Values estimated by a neural network for known or invented materials (not first-principles results).

Calculations on La7Bi3C2 (I4/mmm, No. 139) with ML-r2SCAN+rVV10 yield a rigidity modulus of 32 GPa.